## BiOF(001) deposited on AlP(110)
ML-r2SCAN+rVV10 results
remark: this method failed a lab check
work of interfacial separation: 0.91 J m⁻²